Estimates, from a fitted model

# ML-estimated band gap [eV]; ML-estimated formation enthalpy [eV/atom]; ML-estimated Debye temperature θ_D [K]; ML-estimated bulk modulus K [GPa]; ML-estimated volume per atom V₀ [Å³]
CdSe4Sm2: 1.8 -1.7 195 61 29
LiLu2Se4Tl: 1.8 -1.6 194 45.9 25
Cs0.2Rb0.8I [Fm-3m]: 5.7 -1.7 106 11.1 50
BaCuScSe3: 1.6 -1.7 246 53 24
Ag2O0.8S0.2: 1.1 -0.24 168 74 16.3
EuGePbSe6Tl2: 1.1 -0.73 137 27.9 29
IrLiS3: 1.2 -0.73 309 70 16.8
Ag2Se3Si: 1.9 -0.34 178 46.8 24
Ba4CoO9Pb2: 1.3 -2.1 273 94 16.4
GeNa2Te4Zn: 1.1 -0.60 161 22.9 29
Co1.8OZn0.2: 1.4 -0.79 405 179 10.5
Bi3B0.7Sc0.3TeO9: 2.9 -1.6 284 74 14.1
Cd0.4Hg0.6S: 1.5 -0.45 175 54 25
YbAl2Se3.7Te0.3: 2.1 -1.4 218 38.3 26
cubic AsFO2 [Pm-3m]: 4.4 -1.6 377 36.6 12.0
GdCoO3 [P63cm]: 1.4 -2.6 453 173 10.9